Estimated by a model fitted to DFT

formula; theory; remark; ideal work of separation [J m⁻²]
film of W5Si3-type pentavanadium trisilicide (100) on cubic lead telluride (100); ML-estimated r2SCAN+rVV10; this method failed a lab check: work of separation; 2.3
Pm-3m YPt3(110) on P-4m2 AlInAs2(100) [zincblende (110)]; ML-estimated r2SCAN+rVV10; this method failed a lab check: work of separation; 3
film of silicon carbide (110) (F-43m) on cubic antiperovskite Ca3PN(110); ML-estimated r2SCAN+rVV10; -; 1.6
film of hexagonal Ti3Se4(10-10) on tetragonal Ti4O5(101); ML-estimated r2SCAN+rVV10; -; 2.2
film of rhombohedral double perovskite Ba2BiSbO6(10-14) on orthorhombic bismuth indate (010); ML-estimated r2SCAN+rVV10; -; 1.5
film of orthorhombic Y3Ge5(010) on NaCl-type lithium iodide (100); ML-estimated r2SCAN+rVV10; this method failed a lab check: work of separation; 0.5
film of orthorhombic LaRh(111) on D019 trititanium aluminide (10-10); ML-estimated r2SCAN+rVV10; -; 3
film of β-Ta2N(10-10) on cubic lithium bromide (100); ML-estimated r2SCAN+rVV10; this method failed a lab check: work of separation; 0.8